A carbon atom occupying an antimony lattice site (C_Sb) in Sb2Se3 (C2/m) (in the growth environment that most promotes this defect) was studied in ML-r2SCAN+rVV10 with HSE06 band edges (remark: further charges may be stable), where its defect formation enthalpy with the Fermi energy at midgap equals 2.62 eV.
Cl on O's site in BaSn(PO4)2 (C2/m) (in the growth that favours it most) was studied in ML-r2SCAN with HSE06 band edges (remark: further charges may be stable), where its defect formation enthalpy with the Fermi energy at midgap equals 1.17 eV.
Within ML-r2SCAN+rVV10 with HSE06 band edges, Sc on Cd's site in Ag2CdGeTe2Se2 (C2) (in the growth that favours it most) (remark: further charges may be stable) is found to have a defect formation enthalpy with the Fermi energy at midgap of 1.18 eV.
Within an ML model of the study of a defect (r2SCAN, against HSE06's band edges), an iron atom occupying a beryllium lattice site (Fe_Be) in ZnBe2N2 (R-3m) (remark: further charges may be stable) is found to have a defect formation enthalpy at mid-gap EF under the growth conditions most favourable to the defect of 1.21 eV.
An indium atom occupying a ruthenium lattice site (In_Ru) in RuGeO4 (P31c) was studied in an ML model of the study of a defect (r2SCAN, against HSE06's band edges) (remark: further charges may be stable), where its defect formation enthalpy at mid-gap EF under the growth conditions most favourable to the defect equals 2.09 eV.
A selenium-site vacancy (V_Se) in YSe3 (P21/m) (in the growth environment that most promotes this defect) was studied in ML-r2SCAN+rVV10 with HSE06 band edges (remark: further charges may be stable), where its defect formation enthalpy with the Fermi energy at midgap equals 0.40 eV.
Within an ML model of the study of a defect (r2SCAN, against HSE06's band edges), an interstitial phosphorus atom (P_i) in X1-Tm2SiO5 (remark: further charges may be stable) is found to have a defect formation enthalpy at mid-gap EF under the growth conditions most favourable to the defect of 4.29 eV.
An interstitial magnesium atom (Mg_i) in Zn2SiO4 (Pbca) was studied in an ML model of the study of a defect (r2SCAN, against HSE06's band edges) (remark: further charges may be stable), where its defect formation enthalpy at mid-gap EF under the growth conditions most favourable to the defect equals 0.68 eV.